Estimates, from a fitted model

Columns: ML-estimated shear modulus [GPa]; ML-estimated total thermal conductivity [W/(m K)]
MnCu4O8 is 34 4.00
Cd2Si is 33 7.4
Si2P2S is 32 10.7
GaTe3As3 is 19 0.96
Ce3N4 is 65 4.56
cubic Ba0.92Pd4Sb5.42Sn6.58 (space group Im-3, no. 204) is 34 10.6
Ge0.94Ga0.06Cu2Se3 is 22 1.59
Cu2Al0.02Si0.98Se3 is 26 1.44